compound	functional	interface energy [J/m²]
VIr in contact with InP(001)	ML-r²SCAN	0.77
MgPd in contact with CdZnTe2(110)	ML-r²SCAN	0.44